# Approximate values from a learned model for real and hypothetical materials (not calculations)

Calculations on orthorhombic Rh2S3(100) covered by cubic Ag(111) with ML-r²SCAN+rVV10 (remark: this method failed a lab check) yield a work of separation per unit area of 1.50 J m⁻².

Calculations on tetragonal InGaSb2(112) [zincblende (110)] covered by hexagonal LaBr3(10-10) with ML-r²SCAN+rVV10 (remark: this method failed a lab check) yield a work of separation per unit area of 0.20 J m⁻².

Calculations on orthorhombic GaO2H(100) covered by cubic YAg(100) with ML-r²SCAN+rVV10 (remark: this method failed a lab check) yield a work of separation per unit area of 2.61 J m⁻².

Calculations on monoclinic TiO(20-1) covered by cubic InSb(110) with ML-r²SCAN+rVV10 (remark: this method failed a lab check) yield a work of separation per unit area of 1.31 J m⁻².

Calculations on tetragonal PbTiO3(100) covered by monoclinic CaGa4O7(100) with ML-r²SCAN+rVV10 (remark: this method failed a lab check) yield a work of separation per unit area of 2.21 J m⁻².

Calculations on C2/c LuNbO4(010) on P2/c GaNbO4(010) with ML-r²SCAN+rVV10 (remark: this method failed a lab check) yield a work of separation per unit area of 1.93 J m⁻².

Calculations on tetragonal AgTaF6(001) covered by orthorhombic CrB(111) with ML-r²SCAN+rVV10 (remark: this method failed a lab check) yield a work of separation per unit area of 0.69 J m⁻².

With ML-r²SCAN+rVV10, we obtain for cubic Si(100) covered by hexagonal TaS2(0001), lattice match 2 (remark: this method failed a lab check) a work of separation per unit area of 1.27 J m⁻².

With ML-r²SCAN+rVV10, we obtain for monoclinic InTaO4(010) covered by tetragonal TaO2(101) (remark: this method failed a lab check) a work of separation per unit area of 2.07 J m⁻².

With ML-r²SCAN+rVV10, we obtain for I41/amd YPO4(110) on Fd-3m Si(100) (remark: this method failed a lab check) a work of separation per unit area of 0.71 J m⁻².

With ML-r²SCAN+rVV10, we obtain for Pnnm NiSb2(010) on Fm-3m PbS(100) (remark: this method failed a lab check) a work of separation per unit area of 0.46 J m⁻².

Calculations on P42/mmc PtS(101) on P21/c La2Si2O7(001) with ML-r²SCAN+rVV10 (remark: this method failed a lab check) yield a work of separation per unit area of 0.96 J m⁻².